Estimated by a model fitted to DFT

crystal, space group, case, theory, remark, result
wurtzite GaN, -, nearest-neighbour pair of Y on the Ga sublattice and a single Cd atom replacing Ga, estimated HSE06, shallow levels aren't counted, "+1/0 level, VBM-referenced 0.01 eV"
cubic diamond (C), -, nearest-neighbor pair of a Ti_C substitution and a Mg_C substitution, surrogate HSE06, -, charge-neutral pair binding energy 4.54 eV
CdTe, -, "interstitially diffusing Si carrying total charge +2, zinc-blende", ML-estimated r2SCAN, -, activation energy for migration 0.75 eV
α-quartz SiO2, P3221, Nb occupying one Si site as a nearest neighbour of the Si vacancy, surrogate HSE06, shallow levels aren't counted, transition level below conduction band (0/-1) 3.81 eV
HfO2, Pca21, N occupying one O site in the first coordination shell of interstitial Na, ML-predicted HSE06, shallow levels aren't counted, ε(+6/+4) − E_V 0.99 eV
HfSiO4, I41/amd, Te-on-O substitution in the first coordination shell of substitutional Mo on the Hf site, estimated HSE06, -, binding energy for Mo_Hf(+2) + Te_O(+2) → Mo_Hf–Te_O(+4) -0.84 eV
InGaZnO4, P2/m, "one O atom in an interstitial position immediately neighbouring the As-on-Ga substitution, an ordered alloy", estimated HSE06, shallow levels aren't counted, "+2/0 level, VBM-referenced 1.79 eV"
baddeleyite (ZrO2), -, Hf_Zr substitutional defect in the first coordination shell of C at a site normally held by Zr, estimated HSE06, shallow levels aren't counted, transition level above valence band (+1/0) 0.79 eV
cubic Y2O3, Ia-3, Ta substituting for Y as a nearest neighbour of N substituting for O, surrogate HSE06, shallow levels aren't counted, thermodynamic charge transition level (+6/+4) from the valence band 0.83 eV
α-Al2O3, -, Mn on Al's site next to Zr on Al's site, estimated HSE06, shallow levels aren't counted, E(+1/0) − E_VBM 2.91 eV
ZnO, -, "interstitial H, q = -1, wurtzite", ML-predicted r2SCAN, -, kinetic barrier to long-range diffusion 1.04 eV
zinc-blende ZnS, -, Ca_Zn-F_S complex, ML-predicted HSE06, shallow levels aren't counted, transition level above valence band (+1/-1) 2.66 eV